ML-r2SCAN+rVV10 gives C12H13CdCl2As5 (P-1) an effective hole mass of 5.2 m_0.

ML-DFT (r2SCAN) gives trigonal CsYMo2O8 (P-3m1) an effective hole mass of 4.8 m_0.

ML-r2SCAN+rVV10, averaged at 300 K predicts that monoclinic CaScO2Cl (C2/m) has an average effective mass of holes of 3.5 m_0.

ML-r2SCAN+rVV10 predicts that LiIn2AsTe2 (I-4m2) has an effective hole mass of 0.58 m_0.

ML-r2SCAN+rVV10 gives triclinic Pb7H15N3O6 (P1) an effective hole mass of 0.98 m_0.

an ML model of a calculation of effective masses (r2SCAN on HSE06's structure, without spin-orbit coupling) predicts that CaBe7Si8N16 (P1) has an average effective mass of holes of 2.56 m_0.

ML-r2SCAN+rVV10 gives rhombohedral AlSeF (R3m) an effective hole mass of 0.85 m_0.

ML-r2SCAN+rVV10 gives Cs5UTe5 (C2/m) an effective hole mass of 3.5 m_0.

ML-r2SCAN+U gives NiNb7V7AsO32 (P1) an effective hole mass of 11.7 m_0.

ML-DFT (r2SCAN) gives ZnGa2Se3Te (P1) an effective hole mass of 0.59 m_0.

ML-r2SCAN+rVV10 predicts that triclinic Mg3Si3Ag6Se8S4 (P-1) has an effective hole mass of 1.62 m_0.

ML-DFT (r2SCAN) predicts that Ca3Ag6Te9N10O36 (P-1) has an effective hole mass of 10.7 m_0.